Estimates, from a fitted model

compound | ML-estimated characteristic Debye temperature [K]
Lu2InAu2 (space group P4/mbm, No. 127), 191
H5KN2O6Sr6, 332
AlSiRu2, 524
F2, 157
Li0.3As0.9P0.1Te2, 163
Rb2Sn2Rh, 146
DyTiNb, 215
LaGa2Pd5, 274